Surrogate-model predictions

formula, symmetry, case, theory, migration barrier [eV]
zinc-blende TeZn, -, "interstitial C diffusion, singly negative", estimated r2SCAN, 0.58
zircon-type HfO₄Si, -, "interstitial Te diffusion, net charge 0", ML-r2SCAN, 0.37
BeO, P63mc, "W migration by the interstitial mechanism, wurtzite, charge +6", ML-predicted HSE06, 3.76
wurtzite OZn, -, "interstitial Ni diffusion, singly positive", ML-estimated HSE06, 0.4
diamond-cubic C, -, "interstitial Re diffusion, net charge 0", surrogate r2SCAN, 3.36
diamond-cubic Si, -, "interstitial vanadium diffusion, triply positive", surrogate r2SCAN, 1.33
3C-CSi, -, "interstitial P diffusion, triply positive", ML-predicted HSE06, 2.51
BAs, F-43m, "Be migration by the interstitial mechanism, zinc-blende, charge +2", estimated HSE06, 1.07
ZrO2, P21/c, "Bi migration by the interstitial mechanism, monoclinic, charge +1", ML-HSE06, 2.02
hexagonal La₂O₃, -, "v_{O}-mediated Se_{O} diffusion, doubly positive", ML-predicted r2SCAN, 1.16
fcc Ir, -, interstitial He diffusion, ML-r2SCAN, 0.44
corundum Al₂O₃, -, "interstitial Cr diffusion, singly positive", ML-HSE06, 3.23
bixbyite In₂O₃, -, "interstitial Ni diffusion, singly positive", ML-predicted r2SCAN, 0.66
HfO2, P21/c, "In migration by the vacancy mechanism, monoclinic, on Hf's site, paired with a vacancy of Hf, charge -5", ML-r2SCAN, 2.32
TaN, P-6m2, "Ni migration by the vacancy mechanism, WC-type, on N's site, paired with a vacancy of N", surrogate r2SCAN, 4.32
cuprite Cu₂O, -, "interstitial B diffusion, singly negative", estimated r2SCAN, 1.15